Estimates, from a fitted model

Table. ML-estimated bandgap [eV].
Cs1.8Rb0.2ZnGe3Se8 | 2.3
NaIrSe2 | 1.0
Ga3MnTl3Te7 | 1.0
Ge0.04OPb0.96 | 2.4
MgPt(BS3)2 | 1.8
GeCu2Cd0.3Fe0.7Se4 | 1.3
CaHgPb3Se8 | 1.0
Al0.01Fe1.99O3 | 2.2
NaAl(AsS3)2 | 2.5
AgHg2AlSe3.94O0.06 | 1.0
K6CuS4 | 2.3
Dy2SnSe5 | 0.8
Li2TiMoO6 | 3.2
Ta0.9Nb0.1NO | 2.2
LiScTe2 | 1.2
La3MnNdO8 | 2.1